Estimated by a model fitted to DFT

When a F interstitial defect adjacent to a C-for-O substitution (F_i–C_O) in cubic Y2O3 is calculated with surrogate DFT-HSE06 (remark: shallow levels aren't counted), the transition level above valence band (+1/0) is 3.37 eV.